Estimates for ideal, clean interfaces

When P6₃/mmc V₂AlC(0001) on a P4/mmm MnAl(201) substrate is calculated with estimated r²SCAN+rVV10, the interfacial work of separation is 4.38 J/m2.
We ran estimated r²SCAN+rVV10 on P4/mbm V3B2(201) on Im-3m Fe(100) and found that its interfacial work of separation is 4.8 J/m2.
We ran estimated r²SCAN+rVV10 on Pm-3m LaZn(110) on a F-43m YNiBi(110) substrate (remark: this method failed a lab check: work of separation) and found that its interfacial work of separation is 1.95 J/m2.
We ran estimated r²SCAN+rVV10 on Ta(110) on a GaN(11−20) substrate (remark: this method failed its lab check) and found that its interfacial work of separation is 3.2 J/m2.
When P6/mmm YB2(11-20) on Fddd TiSi2(111) is calculated with estimated r²SCAN+rVV10, the interfacial work of separation is 2.93 J/m2.
We ran estimated r²SCAN+rVV10 on P6/mmm LaZn5(0001) on R-3m Ge4As2Te7(0001) (remark: this method failed a lab check: work of separation) and found that its interfacial work of separation is 1.05 J/m2.
We ran estimated r²SCAN+rVV10 on P4/mmm MnAl(001) on Cmc21 Y3GaO6(110) (remark: this method failed a lab check: work of separation) and found that its interfacial work of separation is 1.31 J/m2.
We ran estimated r²SCAN+rVV10 on I4/mmm Ca₂ZnN₂(001) on a P-3m1 SrMg₂N₂(10-11) substrate and found that its interfacial work of separation is 1.6 J/m2.
We ran estimated r²SCAN+rVV10 on Fd-3m Pd₁₃Te₃(100) on an Im-3m V(100) substrate and found that its interfacial work of separation is 4.51 J/m2.
We ran estimated r²SCAN+rVV10 on Pm-3m TiRu(111) on a Fm-3m Na₂Se(111) substrate (remark: this method failed a lab check: work of separation) and found that its interfacial work of separation is 0.93 J/m2.
We ran estimated r²SCAN+rVV10 on K(110) on a TaN-terminated ε-TaN-structured TaN(0001) substrate (remark: this method has passed no lab check, and failed one on pairs that react) and found that its interfacial work of separation is 1.57 J/m2.
When Ibam Ba2ZnAs2(010) on P21/m V2O5(001) is calculated with estimated r²SCAN+rVV10, the interfacial work of separation is 1.47 J/m2.
We ran estimated r²SCAN+rVV10 on P-6m2 GaSe(0001) on a F-43m BP(111)A substrate and found that its interfacial work of separation is 0.3 J/m2.
We ran estimated r²SCAN+rVV10 on R-3m Ca₂Pt₃O₈(0001) on a Fd-3m MgRh₂O₄(111) substrate and found that its interfacial work of separation is 2.53 J/m2.
We ran estimated r²SCAN+rVV10 on Pnma LaBO₃(101) on a Pnma BaBr₂(100) substrate and found that its interfacial work of separation is 0.8 J/m2.
We ran estimated r²SCAN+rVV10 on P4/mmm FePd(001) on a P6₃mc MgTe(10-10) substrate (remark: this method failed a lab check: work of separation) and found that its interfacial work of separation is 1.23 J/m2.
We ran estimated r²SCAN+rVV10 on F-43m AlAs(111)A on a P6₃/mmc SrIn₂P₂(0001) substrate and found that its interfacial work of separation is 1.2 J/m2.
When Zr(0001) on a TiAl-terminated Ti₃AlC(001) substrate is calculated with estimated r²SCAN+rVV10 (remark: this method has passed no lab check, and failed one on pairs that react), the interfacial work of separation is 3.52 J/m2.
When P6₃/mmc WSe₂(0001) on an Immm CsS(101) substrate is calculated with estimated r²SCAN+rVV10, the interfacial work of separation is 0.24 J/m2.
When Pd(111) on N-ended Ti3AlN(001) (antiperovskite structure) is calculated with estimated r²SCAN+rVV10 (remark: this method has passed no lab check, and failed one on pairs that react), the interfacial work of separation is 4.1 J/m2.
When Pm-3m YPd₃(100) on a P4/mmm MnPd(110) substrate is calculated with estimated r²SCAN+rVV10, the interfacial work of separation is 3.38 J/m2.
When I4/mcm Ta₅Si₃(211) on a Pm-3m TiRe(110) substrate is calculated with estimated r²SCAN+rVV10, the interfacial work of separation is 4.89 J/m2.
We ran estimated r²SCAN+rVV10 on P6₃/mmc Pt₂B(0001) on a Cmcm ZrTe₅(021) substrate and found that its interfacial work of separation is 1.53 J/m2.
We ran estimated r²SCAN+rVV10 on Pm-3m LaZn(110) on a Fm-3m Co(110) substrate and found that its interfacial work of separation is 3.16 J/m2.
When Fm-3m Ir(111) on an I-42d CuInS₂(110) substrate is calculated with estimated r²SCAN+rVV10 (remark: this method failed a lab check: work of separation), the interfacial work of separation is 1.86 J/m2.
We ran estimated r²SCAN+rVV10 on P42/mnm ZnF2(110) on I41/amd LuVO4(100) and found that its interfacial work of separation is 1.17 J/m2.
When P6₃/mmc Hf(10-11) on a Pm-3m NiAl(110) substrate is calculated with estimated r²SCAN+rVV10, the interfacial work of separation is 3.73 J/m2.
When C2/c BiVO₄(010) on a P2/c InNbO₄(110) substrate is calculated with estimated r²SCAN+rVV10, the interfacial work of separation is 0.94 J/m2.
We ran estimated r²SCAN+rVV10 on Fm-3m Au(111) on Im-3m Cr(110) and found that its interfacial work of separation is 3.56 J/m2.
When Fm-3m PtSn₂(110) on a P3₁21 BeF₂(10-11) substrate is calculated with estimated r²SCAN+rVV10 (remark: this method failed a lab check: work of separation), the interfacial work of separation is 0.42 J/m2.
We ran estimated r²SCAN+rVV10 on Pm-3m CuAu3(110) on Fm-3m Cu(110) and found that its interfacial work of separation is 3.12 J/m2.
When Cmcm NbB(010) on a P6₃mc AlN(10-10) substrate is calculated with estimated r²SCAN+rVV10 (remark: this method failed a lab check: work of separation), the interfacial work of separation is 2.96 J/m2.